Learned estimates of DFT results (not simulated directly):

Q: What does ML-r2SCAN meta-GGA give for Al11Ga4N15 (P2_13, No. 198)?
A: The estimated band gap Eg is 3.34 eV.

Task: estimate the ML-r2SCAN meta-GGA result for Ag2PtV3 (Cmmm, No. 65).
Answer: estimated band gap Eg 0.00 eV

Q: What does ML-r2SCAN+D4 give for Ho3GaC3 (Amm2) (remark: 4f levels left out)?
A: The estimated band gap Eg is 0.00 eV.

Task: estimate the ML-r2SCAN meta-GGA result for InMoTi2 (R3m, No. 160).
Answer: estimated band gap Eg 0.00 eV

Q: What does ML-r2SCAN meta-GGA give for AsIrRu2 (P4/mmm, No. 123)?
A: The estimated band gap Eg is 0.00 eV.

Task: estimate the ML-r2SCAN meta-GGA result for C4HfInMo12Zr (R-3m, No. 166).
Answer: estimated band gap Eg 0.00 eV

Task: estimate the ML-r2SCAN+rVV10 result for Ba6S4Sn3Te8 (P222, No. 16).
Answer: estimated band gap Eg 1.17 eV

Q: What does ML-r2SCAN meta-GGA give for AlGe3V9Y3 (P4/mmm, No. 123)?
A: The estimated band gap Eg is 0.00 eV.